| Compound | Space group | System | Theory | Remark | Result |
|---|---|---|---|---|---|
| Cu1 Ge1 Rb1 Se3 | #103 | temperature: 300 | ML-r2SCAN | - | mean lattice thermal conductivity with one isotope of each element at 300 K by the Boltzmann equation in r2SCAN 0.50 W/(m K) |
| Bi1 In4 Mg5 | #123 | (115) surface | ML-r2SCAN | - | adsorption energy of N by r2SCAN 0.09 eV |
| HfPd3 on AlN(10-10) | - | - | ML-r²SCAN with HSE06 band edges | this method failed a lab check | electron barrier 2.77 eV |
| Be10 Ir1 P4 Pt3 Te12 | #61 | - | ML-r2SCAN | without LO-TO splitting | highest zone-center phonon 638 cm⁻¹ |
| 2L-TaNiTe2 | - | - | ML-r²SCAN+rVV10 | this method failed a lab check | work of separation 0.372 J/m² |
| Ca6 Hf1 O8 | #225 | Na substituting for Ca (Na(Ca)) | ML-DD-RSH-CAM | further charges may be stable | transition level above valence band (0/-1) 2.13 eV |
| I4/mmm Sm2O2Te(101) on Fm-3m HfO2(111) | - | - | ML-r²SCAN+rVV10 with HSE06 band edges | 4f levels left out | valence offset (film less substrate) 4.30 eV |
| Pnma Co2Si(100) on P312 SrGeTeO6(11-22) | - | - | ML-r²SCAN+rVV10 with HSE06 band edges | this method failed a lab check | electron barrier 1.15 eV |
| Bi1 N1 Sr4 Te1 | #63 | - | ML-r2SCAN | - | static dielectric constant 20.0 |
| I4/mcm CuAl2(110) on Pnma GeSe(100) | - | - | ML-r²SCAN+rVV10 | this method failed a lab check | work of separation 0.84 J/m² |
| AuInSnS3 | Cmcm | - | ML-r2SCAN | - | electronic permittivity by r2SCAN 10.6 |
| Ca1 Ni1 O2 | #152 | - | ML-r2SCAN | - | hole mass 6.5 m_e |
| amorphous Nb39Mg24B22Y15 oxynitride with 36% N | - | - | ML-r²SCAN+rVV10 | a learned potential made the glass | density 4.42 g/cm³ |
| indium metal | #139 | single lanthanum impurity atom | ML-r2SCAN | - | heat of solution from its element -1.88 eV |
| Bi2 O8 Pb5 | #164 | (0001) surface | ML-r²SCAN+rVV10 | - | ionization energy 4.70 eV |
| ScNi2 on a GaSb(001) substrate | - | - | ML-r2SCAN | - | interface energy 0.35 J/m² |
| Ag1 Ga3 Mg2 | #69 | (010) surface | ML-r2SCAN | - | surface energy 0.78 J/m² |
| non-crystalline Ge–Te–S (45 at.% Ge, 19 at.% Te and 36 at.% S) | - | - | ML-r2SCAN | a learned potential made the glass | static dielectric constant 18.6 |
| Al2 Mg1 Mo1 | #139 | - | ML-r2SCAN | - | plasma frequency 2.43 eV |
| Al1 O2 Se1 | #166 | - | an ML model of the bands' velocities (r²SCAN, with PBEsol's spin-orbit correction) | - | plasma energy in r2SCAN 5.10 eV |
| non-crystalline Hf-B-O-N (cation ratio Hf:B = 84:16, N/(N+O) = 0.22) | - | - | ML-r²SCAN+rVV10 | a learned potential made the glass | formation energy -3.10 eV/atom |
| strontium thioaluminate | #66 | (011) surface | ML-r²SCAN+rVV10 | - | ionization energy 6.78 eV |
| non-crystalline Fe–Si–Sb–Te (2 at.% Fe, 3 at.% Si, 16 at.% Sb and 79 at.% Te) | - | - | ML-r²SCAN+rVV10 | a learned potential made the glass | Young's modulus 20.2 GPa |
| CsKNp2O7 | P4/mmm | - | ML-r2SCAN | - | electronic permittivity by r2SCAN 4.44 |